{"formula": "Ag₃Fe₂Al₁₀MnCe", "sg": "Cmcm", "xc": "ML-r2SCAN", "cohesive energy with SOC [eV/atom]": 3.78}
{"formula": "ZnRu₃Sb", "sg": "Cm", "xc": "ML-r2SCAN", "cohesive energy with SOC [eV/atom]": 4.46}
{"formula": "La2RhSn", "sg": "P4/mmm", "xc": "ML-r2SCAN", "cohesive energy with SOC [eV/atom]": 4.74}
{"formula": "MnIr2Ru5", "sg": "I4/mmm", "xc": "ML-r2SCAN", "cohesive energy with SOC [eV/atom]": 5.82}
{"formula": "Co2Mg3", "sg": "R-3c", "xc": "ML-r2SCAN", "cohesive energy with SOC [eV/atom]": 2.81}
{"formula": "Zn₂PtAs₂", "sg": "P2₁/m", "xc": "ML-r2SCAN", "cohesive energy with SOC [eV/atom]": 3.02}
{"formula": "ordered Ba₁.₅Ca₀.₅Pt", "sg": "C2/m", "xc": "ML-r2SCAN+rVV10", "cohesive energy with SOC [eV/atom]": 3.94}
{"formula": "Rh₂BaO₅", "sg": "C2/c", "xc": "ML-r2SCAN", "cohesive energy with SOC [eV/atom]": 4.85}
{"formula": "Ba2PtTiO6", "sg": "I4/m", "xc": "ML-r2SCAN", "cohesive energy with SOC [eV/atom]": 5.66}
{"formula": "Cu₃NiY₂Ge₄", "sg": "P4̄m2", "xc": "ML-r2SCAN", "cohesive energy with SOC [eV/atom]": 4.49}
{"formula": "Sn₂Ti₂Nb", "sg": "C2/m", "xc": "ML-r2SCAN", "cohesive energy with SOC [eV/atom]": 4.64}
{"formula": "SnPdRh₂", "sg": "I4/mmm", "xc": "ML-r2SCAN", "cohesive energy with SOC [eV/atom]": 4.73}
{"formula": "Rh₂Pt₆Ni₂Cu₇Zn₂", "sg": "Pmmm", "xc": "ML-r2SCAN", "cohesive energy with SOC [eV/atom]": 4.45}
{"formula": "HfSc₃K₃S₈", "sg": "R3̄m", "xc": "ML-r2SCAN", "cohesive energy with SOC [eV/atom]": 4.96}
{"formula": "Zn₃PdCo₂Sn₃", "sg": "P6̄2m", "xc": "ML-r2SCAN", "cohesive energy with SOC [eV/atom]": 3.03}
{"formula": "ZnAlZr₂", "sg": "F4̄3m", "xc": "ML-r2SCAN", "cohesive energy with SOC [eV/atom]": 4.34}
{"formula": "Si2Pd3Zn2", "sg": "C2/m", "xc": "ML-r2SCAN", "cohesive energy with SOC [eV/atom]": 3.87}
{"formula": "ZrZn2Sn", "sg": "P42/mmc", "xc": "ML-r2SCAN", "cohesive energy with SOC [eV/atom]": 3.20}
{"formula": "SnZr₃Ge₂Te₂", "sg": "Cm", "xc": "ML-r2SCAN+rVV10", "cohesive energy with SOC [eV/atom]": 4.99}
{"formula": "Sn₃Pd₂RhLa₃", "sg": "P6̄2m", "xc": "ML-r2SCAN", "cohesive energy with SOC [eV/atom]": 4.79}
{"formula": "Ir₇Sn₁₃Ag₄La₃", "sg": "P2₁/m", "xc": "ML-r2SCAN", "cohesive energy with SOC [eV/atom]": 4.44}
{"formula": "BaSSe", "sg": "Imm2", "xc": "ML-r2SCAN+rVV10", "cohesive energy with SOC [eV/atom]": 4.32}
{"formula": "Sn₂TeS₆", "sg": "C2/m", "xc": "ML-r2SCAN+rVV10", "cohesive energy with SOC [eV/atom]": 3.32}
{"formula": "TaPdTe₄", "sg": "P3̄m1", "xc": "ML-r2SCAN+rVV10", "cohesive energy with SOC [eV/atom]": 3.91}